Estimates, from a fitted model

For each compound: ML-estimated fundamental gap [eV]; ML-estimated thermal conductivity [W/(m K)]; ML-estimated bulk modulus [gigapascals]
Na2In2Te5: 1.39 0.61 20
Cu0.735Ga0.71Ge0.2565Sn0.0285S2: 2.08 2.09 65
P0.15Mn0.85Ga2S4: 3.38 2.98 48
Ce8As2S15: 2.11 1.09 63
Zn0.99Cr0.01O: 3.29 30.0 140
Ba0.97CuSr0.03TeF: 2.37 1.28 50
SiCl: 2.47 3.81 14
monoclinic SnGdBSe4 (P2_1, #4): 1.61 0.81 40
Rb4HgBr6: 3.65 0.450 13
AgGa0.3In0.7Se2: 1.42 0.63 47
MgZrS3: 2.47 2.25 70
K2Cd3(SnS4)2: 2.49 1.02 23
La2PNiO6: 3.49 3.21 150
AgYO2: 3.69 6.7 120
Ga1.62Sb0.38Te0.3: 0.61 10.4 47
Cd0.68Hg0.32Se: 0.91 1.42 52
Cs2H6PdO6: 2.55 1.01 24
triclinic RbH2(BrO3)3 (P1, #1): 5.11 0.98 17
LiScHfSe4: 1.39 1.41 53
Al0.9Ga0.1As0.44Sb0.56: 1.53 8.8 65
Tl3AgS2: 1.12 0.455 24
RbEuSiS4 (P21): 1.76 1.25 28
Sb2SeSI1.95As0.05: 1.70 0.69 20
Co0.06Fe0.94F2: 5.37 3.73 100
ordered Ag2Hg0.5Zn0.5SiS4: 2.47 0.379 62
Y4In0.7Ga0.3SbS9: 2.00 0.90 65
Mo0.92Nb0.08S2: 1.74 42.2 55
SrBa3Ir4O12: 0.12 1.72 150
Tb4S4O3: 2.38 3.19 90
Li2S0.98Te0.02: 4.10 8.5 40
LiCr(IO3)4: 2.65 1.25 37
K0.3Cs1.7Se: 2.93 0.54 14